Output of a DFT surrogate for possibly hypothetical materials (not calculations):

La2MnGeO6 (P-1)
functional: ML-r2SCAN+U
estimated derivative of the smallest direct gap with respect to ln V: 3.06 eV

Y3PrO3S3 (P1)
functional: ML-r2SCAN meta-GGA
remark: 4f levels left out
estimated derivative of the smallest direct gap with respect to ln V: 0.95 eV

WNi3O6 (Pa-3)
functional: ML-r2SCAN meta-GGA
estimated derivative of the smallest direct gap with respect to ln V: 0.64 eV

VK3Se2S2 (P3)
functional: ML-r2SCAN+rVV10
estimated derivative of the smallest direct gap with respect to ln V: 0.57 eV

Ta2NiBa3O9 (P-3m1)
functional: ML-r2SCAN+U
estimated derivative of the smallest direct gap with respect to ln V: 1.34 eV

C20H44Mg2N4 (P-1)
functional: ML-r2SCAN+rVV10
estimated derivative of the smallest direct gap with respect to ln V: -1.90 eV

NaBC4O8 (Cmcm)
functional: ML-r2SCAN+rVV10
estimated derivative of the smallest direct gap with respect to ln V: 0.75 eV

SnBa2Te2S2 (P21/c)
functional: ML-r2SCAN+rVV10
estimated derivative of the smallest direct gap with respect to ln V: 2.21 eV

KHC4O4Cl2 (Pbcm)
functional: ML-r2SCAN+rVV10
estimated derivative of the smallest direct gap with respect to ln V: 0.92 eV

NbPrNaKO5 (P4/nmm)
functional: ML-r2SCAN meta-GGA
remark: 4f levels left out
estimated derivative of the smallest direct gap with respect to ln V: -0.74 eV

Mn2Fe3HfP6O24 (P21/c)
functional: ML-r2SCAN+U
estimated derivative of the smallest direct gap with respect to ln V: 0.10 eV

Ra4RbSb3O (I4/mcm)
functional: ML-r2SCAN+rVV10
estimated derivative of the smallest direct gap with respect to ln V: -0.23 eV

CsC3N3 (C2/m)
functional: ML-r2SCAN meta-GGA
estimated derivative of the smallest direct gap with respect to ln V: 0.87 eV

Mo3SiP4O16 (Pm)
functional: ML-r2SCAN+U
estimated derivative of the smallest direct gap with respect to ln V: -0.38 eV

C10H14Br2FN (P-1)
functional: ML-r2SCAN+rVV10
estimated derivative of the smallest direct gap with respect to ln V: 0.31 eV

KF (Fm-3m)
functional: ML-r2SCAN meta-GGA
estimated derivative of the smallest direct gap with respect to ln V: -5.65 eV